At the ML-HSE06 level, BaZr$_{6}$Ni$_{2}$Ge$_{3}$ in P-62m shows a predicted band gap of 0.00 eV.